Formula & Method & Remark & Volumetric mass density [g cm⁻³] \\
\hline
amorphous Al80Ga20 oxynitride with 16% N & ML-r2SCAN+rVV10 & a learned potential made the glass & 3.57 \\
zirconium-tungsten-arsenic-selenium glass (31 at.% Zr, 10 at.% W, 18 at.% As and 41 at.% Se) & ML-r2SCAN+rVV10 & a learned potential made the glass & 6.44 \\
In-Si-O glass (cation ratio In:Si = 51:49) & ML-r2SCAN+rVV10 & a learned potential made the glass & 4.59 \\
amorphous Sb52Hf48 oxide & ML-r2SCAN+rVV10 & a learned potential made the glass & 7.32 \\
non-crystalline hafnium-silicon-phosphorus (92 at.% Hf, 5 at.% Si and 3 at.% P) & ML-DFT-r2SCAN & a learned potential made the glass & 13.34 \\
Si-K-Hf-O glass (cation ratio Si:K:Hf = 58:29:13) & ML-r2SCAN+rVV10 & a learned potential made the glass & 3.09 \\
Ba-doped TiO₂ glass (11 cation % Ba) & ML-r2SCAN+rVV10 & a learned potential made the glass & 4.17 \\
Hf-Na-O glass (cation ratio Hf:Na = 65:35) & ML-r2SCAN+rVV10 & a learned potential made the glass & 7.58 \\
Ti-Bi-Si-O glass (cation ratio Ti:Bi:Si = 46:29:25) & ML-r2SCAN+rVV10 & a learned potential made the glass & 5.13 \\
amorphous Hf68Ti32 oxynitride with 22% N & ML-r2SCAN+rVV10 & a learned potential made the glass & 8.13 \\
amorphous Mo60Hf14Al14Nb12 oxide & ML-r2SCAN+rVV10 & a learned potential made the glass & 4.91 \\
Si-Ti-Ga-O glass (cation ratio Si:Ti:Ga = 35:33:32) & ML-r2SCAN+rVV10 & a learned potential made the glass & 3.45 \\
antimony-tellurium-selenium glass (13 at.% Sb, 42 at.% Te and 45 at.% Se) & ML-r2SCAN+rVV10 & a learned potential made the glass & 5.30 \\
germanium-antimony-tellurium glass (13 at.% Ge, 47 at.% Sb and 40 at.% Te) & ML-r2SCAN+rVV10 & a learned potential made the glass & 5.90 \\
(Zr₀.₇₅Si₀.₂₅)O₂ glass & ML-r2SCAN+rVV10 & a learned potential made the glass & 4.70 \\
amorphous Si39Ta36Al25 oxide & ML-r2SCAN+rVV10 & a learned potential made the glass & 4.46 \\
Ti-Hf-Nb-Al-O glass (cation ratio Ti:Hf:Nb:Al = 55:18:16:11) & ML-r2SCAN+rVV10 & a learned potential made the glass & 5.08 \\
Nb-Ta-Si-Pb-O glass (cation ratio Nb:Ta:Si:Pb = 39:36:21:4) & ML-r2SCAN+rVV10 & a learned potential made the glass & 5.09 \\
silver-indium-tellurium glass (82 at.% Ag, 11 at.% In and 7 at.% Te) & ML-r2SCAN+rVV10 & a learned potential made the glass & 8.44 \\
Si₁₇.₂La₉Zr₈.₂B₃O₅₀.₁N₁₂.₅ glass & ML-r2SCAN+rVV10 & a learned potential made the glass & 4.30 \\
lead-silicon-selenium glass (44 at.% Pb, 11 at.% Si and 45 at.% Se) & ML-r2SCAN+rVV10 & a learned potential made the glass & 6.57 \\
Mg₃₂.₈Sr₁₀.₄B₆.₅O₄₅.₃N₅ glass & ML-r2SCAN+rVV10 & a learned potential made the glass & 3.32 \\
Hf-Al-Zr-O glass (cation ratio Hf:Al:Zr = 43:32:25) & ML-r2SCAN+rVV10 & a learned potential made the glass & 6.81 \\
germanium-arsenic-antimony-selenium glass (17 at.% Ge, 26 at.% As, 6 at.% Sb and 51 at.% Se) & ML-r2SCAN+rVV10 & a learned potential made the glass & 4.52 \\
amorphous Ge56Ta44 & ML-r2SCAN+rVV10 & a learned potential made the glass & 11.25 \\
germanium-arsenic-tellurium-sulfur glass (9 at.% Ge, 33 at.% As, 31 at.% Te and 27 at.% S) & ML-r2SCAN+rVV10 & a learned potential made the glass & 4.41 \\
Hf-Lu-O glass (cation ratio Hf:Lu = 66:34) & ML-r2SCAN+rVV10 & a learned potential made the glass & 9.42 \\
amorphous Si87Ca13 oxynitride with 33% N & ML-r2SCAN+rVV10 & a learned potential made the glass & 2.65 \\
amorphous Ti59Ta34Ba7 oxide & ML-r2SCAN+rVV10 & a learned potential made the glass & 5.61 \\
zinc-gallium-tellurium glass (15 at.% Zn, 5 at.% Ga and 80 at.% Te) & ML-r2SCAN+rVV10 & a learned potential made the glass & 5.57 \\
amorphous Ga57Si43 oxide & ML-r2SCAN+rVV10 & a learned potential made the glass & 3.63 \\
In-Sn-Zn-Zr-O glass (cation ratio In:Sn:Zn:Zr = 42:31:18:9) & ML-r2SCAN+rVV10 & a learned potential made the glass & 6.48 \\